Estimates only: a machine-learned model predicted what each named method would give, and no value below is a calculation or measurement. Some random noise has been added.

In ML-estimated HSE, the trapping energy (energy released when the neutral cluster binds one more neutral interstitial) associated with interstitial boron added to a vacancy with two P on neighbouring lattice sites in α-germanium is about 4.5 eV.
For a complex of a substitutional Ru impurity at the Al site and an Al vacancy defect in θ-Al2O3, ML-estimated HSE gives the pairing energy (positive means attraction) for neutral defects as about 3.1 eV.
According to ML-estimated HSE, the total binding energy for the dopant-decorated vacancy AlNV in Ge (remark: all defects neutral) equals 2.4 eV.
Note on Nb on Ge's site next to Ti on Ge's site in diamond-cubic Ge (Fd-3m): E$_b$ (positive if bound) for neutral defects with ML-estimated HSE is 0.8 eV.
Checked the ML-estimated r²SCAN dopant segregation energy (best interface site relative to the semiconductor interior, negative if the interface is preferred) for an interface between Lu₅Si₃ (relaxed from COD 7222809) and Si(100) containing indium on a host lattice site (remark: an idealized interface) and got -1.8 eV.
ML-estimated r2SCAN+rVV10 puts the work of adhesion (energy per area to part the interface into relaxed surfaces, leaving the impurity where the energy is lower) for Os(0001) bonded to C-terminated WC(0001) with 1.3e15 oxygen atoms per square centimetre in between (remark: this method has passed no lab check, and failed one on pairs that react) at about 1.0 J/m^2.
The value we adopt for the ML-estimated HSE E_bind (energy released on pairing) for neutral defects of a Co–C defect pair (Co_i–C_O) in rutile GeO2 is 4.31 eV.
Within ML-estimated r2SCAN+rVV10, the relaxed separation energy per unit area for CuAu(101) on Ru-terminated RuSi(111) with 3.9e14 boron atoms per square centimetre where the two meet (remark: this method has passed no lab check, and failed one on pairs that react) comes to about 2.8 J/m^2.
